Surrogate-model predictions

Fe on Hf's site next to W on Hf's site in HfO2 (space group Pca21) was studied in estimated HSE06, where its binding energy (positive if they attract) (between neutral defects) equals 2.61 eV.